Estimated by a model fitted to DFT

ML-predicted DFT-HSE06 gives As on C's site next to O on C's site in 4H-SiC in P63mc a binding energy (positive = bound) for p-type limit, EF = Ev of -0.77 eV.